Surrogate-model predictions

Formula & Space group & Case & Method & Remark & Result \\
\hline
zinc-blende CdTe & F-43m & vacancy of Te next to interstitial Fe & ML-HSE06 & shallow levels aren't counted & transition level above valence band (+3/+2) 0.19 eV \\
alpha-Al$_2$O$_3$ & R$\bar{3}$c, #167 & (O$_{\mathrm{i}}$–K$_{\mathrm{i}}$) defect complex & surrogate HSE06 & shallow levels aren't counted & transition level above valence band (+1/-1) 3.73 eV \\